Compound  Symmetry  Case  Method  Remark  (−1/0) CTL below the CBM [eV]
ScAgP₂Se₆  P-31c, no. 163  carbon dopant on a selenium site  ML-HSE  further charges may be stable  1.53
AgGaS₂ (silver thiogallate)  I-42d, no. 122  magnesium dopant on a gallium site  ML-DD-RSH-CAM  further charges may be stable  2.30
ordered AlAs₀.₅P₀.₅  P-4m2, no. 115  carbon dopant on a phosphorus site  ML-DD-RSH-CAM  further charges may be stable  1.91
Mg3Te2Se  Cc  N on Se's site  ML-r2SCAN+rVV10 with HSE06 band edges  further charges may be stable  2.84
Bi₂Mg₂Ba  P-3m1, no. 164  potassium dopant on a barium site  ML-DD-RSH-CAM  further charges may be stable  1.16
Sn₃HfO₈  Immm, no. 71  aluminum dopant on a tin site  ML-HSE  further charges may be stable  2.72
marcasite-type osmium ditelluride  -  antimony dopant on a tellurium site  ML-r2SCAN with HSE06 band edges  further charges may be stable  1.07
Cd2SnGeP4  I-4  Mn on Sn's site  ML-HSE  further charges may be stable  1.03
Sb₃ScO₆  Ccce, no. 68  native antimony interstitial  ML-HSE  further charges may be stable  1.18
PdBaTeO₆  P312, no. 149  nitrogen dopant on an oxygen site  ML-DD-RSH-CAM  further charges may be stable  0.98
GdSrHS₃  P2₁/m, no. 11  nitrogen dopant on a sulfur site  ML-HSE  further charges may be stable  1.82
Sn₇Be₇Na₃P₁₅  P2₁/m, no. 11  antisite phosphorus on the beryllium sublattice  ML-DD-RSH-CAM  further charges may be stable  0.46
Hf7ZrO16  P1  Nb on Hf's site  ML-HSE  further charges may be stable  1.71
zircon-type ZrSiO₄  -  antisite silicon on the zirconium sublattice  ML-HSE  further charges may be stable  1.46
BaB₂S₄  P2₁/c, no. 14  oxygen dopant on a sulfur site  ML-HSE  further charges may be stable  0.47
BaCaMgAsP  Cmc21  K on Ba's site  ML-HSE  further charges may be stable  1.46
PtCuBiS₃  P2₁2₁2₁, no. 19  carbon dopant on a sulfur site  ML-HSE  further charges may be stable  0.93
Ag2AlInSe4  I-4  Se vacancy  ML-DD-RSH-CAM  further charges may be stable  0.14
SrP₂  P2₁/c, no. 14  iridium dopant on a phosphorus site  ML-HSE  further charges may be stable  0.41
Sr₃WO₆ (tristrontium tungstate)  R-3, no. 148  lithium dopant on a strontium site  ML-r2SCAN with HSE06 band edges  further charges may be stable  3.25
CaSO₄ (calcium sulfate)  P2₁/c, no. 14  oxygen monovacancy  ML-r2SCAN with HSE06 band edges  further charges may be stable  1.95
MgLiRbPo₂  I-4m2, no. 119  lithium monovacancy  ML-r2SCAN with HSE06 band edges  further charges may be stable  1.94
ScAlO₃ (scandium aluminate)  Pnma, no. 62  magnesium dopant on a scandium site  ML-r2SCAN with HSE06 band edges  further charges may be stable  5.77
K2Ca2PoO6  C2/m  F on O's site  ML-HSE  further charges may be stable  0.71